Estimates, from a fitted model

ML-estimated optical refractive index:
Cd1 Ge2 N2: 2.77
Mn0.049Zn0.931Fe0.01Sn0.97Sc0.04B2O6: 1.84
Zn0.8372Co0.0728Mg0.04Mn0.03Fe0.04B1.99O4: 1.73
Ca0.3Sr0.7ZnB2O5: 1.70
C2 Se1: 2.14
Br2 Co1 H6 N2: 1.77
H4 S9 Sb2 Ti1: 2.59
BiH5C4SeN2O7: 1.90
PtC2N2: 2.05
Ge6H18W2Se4S3: 2.22
Sc0.04Mn0.931Fe0.01Co0.049Sn0.97B2O6: 1.84
H12 K2 Mn1 O14 Se2: 1.52
CsVCuH2O5: 1.82
NH4MgF3: 1.39
SrH2Br2O7: 1.68
Pb0.552Zn0.0027Cd0.2703Sr0.175F2: 1.67
CsIBr2: 1.84
F3 P1: 1.33
Al1 F3 H2 O2 Sn1 (space group P-1): 1.68
Pb0.5006Ca0.0883Cd0.292Sr0.119F2: 1.68
F1 I1 Mn4 O6: 1.94
Cl6 Se1: 1.97
B1 Cu1 H4 N1 O8 P2: 1.61
BeSnF4 (beryllium tin fluoride): 1.60
RbTi2BiO6 (rubidium titanium bismuth oxide): 2.32
Br1 Ca1 H2 I1 O3: 1.81
Er3 Ge1 H11: 2.55
LiCrTe2O8 (space group C2/c): 2.02
Rb2CaF4 (rubidium calcium fluoride): 1.39
Fe2S3 (iron sulfide): 3.49
CaSeO5H2: 1.63
CsBrCl2: 1.68